Surrogate-model predictions (not simulated directly).

amorphous Ga44Hf44Bi12 oxide was studied in ML-r²SCAN+rVV10 (remark: a learned potential made the glass), where its density equals 7.7 g/cm³. amorphous Co–B–C (15 at.% Co, 52 at.% B and 33 at.% C) was studied in ML-r²SCAN (remark: a learned potential made the glass), where its density equals 5.2 g/cm³.